A fitted model's guesses for materials that may not exist (not simulated directly):

ML-r²SCAN with HSE06 band edges run on KCaBO3 [C2/m], interstitial O (remark: further charges may be stable) finished: transition level above valence band (0/-1) = 2.49 eV
ML-r²SCAN+rVV10 with HSE06 band edges run on tetragonal ZnCdMg2Se4 [I-42m], Li-on-Cd substitution (remark: further charges may be stable) finished: transition level above valence band (0/-1) = 0.63 eV